Approximate values: calculated results with some random noise added.

For F on O's site next to N on O's site in cubic Y2O3 (Ia-3) (remark: F_O–N_O(+5) may not be converged), the (5+/3+) defect level above the top of the valence band at the approximate r2SCAN level of theory is 0.31 eV.
Using approximate HSE06, we find that the (1+/0) defect level above the top of the valence band for the F_{C}–Sc_{Si} center in 4H-carborundum (P63mc) is 1.83 eV.
The approximate r2SCAN (0/1−) defect level above the top of the valence band for the O_{P}–V_{Ga} center in GaP (gallium monophosphide) is about 0.5 eV.
According to approximate HSE06, the (0/2−) defect level above the top of the valence band for Mg on Hf's site next to Zr on Hf's site in monoclinic HfO2 (P21/c) equals about 1.37 eV.
If approximate PBE0 is used for the Sc_{Zr}–Si_{Zr} center in m-zirconium(IV) oxide (remark: some electrons of Sc_Zr–Si_Zr(-2) may be the host's own; some electrons of Sc_Zr–Si_Zr(-3) may be the host's own), the resulting (2−/3−) defect level above the top of the valence band is about 5.4 eV.
The (1+/0) defect level above the top of the valence band that approximate PBE0 assigns to the N_{O}–P_{Si} center in zircon-type hafnium(IV) silicate is about 2.4 eV.
According to approximate HSE06, the (1−/2−) defect level above the top of the valence band for the Hf_{Al}–Si_{Al} center in θ-aluminum(III) oxide equals about 6.40 eV.
The short answer is that the approximate r2SCAN (0/3−) defect level above the top of the valence band for Al on Zr's site next to C on O's site in HfZrO4 (Pc, an ordered alloy) is 3.2 eV.
The approximate PBE0 prediction for the (1+/1−) defect level above the top of the valence band of the Ca_{Zr}–Nb_{Zr} center in monoclinic zirconium(IV) oxide (P21/c) (remark: the host may rearrange around Ca_Zr–Nb_Zr(+1)) is about 1.75 eV.
In the case of the Si_{In}–V_{In} center in InP (indium monophosphide) (remark: Si_In–v_In(+1) can rearrange into a lower defect; the host may rearrange around Si_In–v_In(+1); Si_In–v_In can rearrange into a lower defect), the (1+/0) defect level above the top of the valence band from approximate r2SCAN is 0.18 eV.
